Surrogate-model predictions for known or invented materials.

[ML-r2SCAN+rVV10] BL RhS2 (remark: this method failed a lab check): work of adhesion (W_ad) = 0.611 J/m²
[ML-r²SCAN] Al3Be7(100) in #12: surface energy = 1.27 J/m²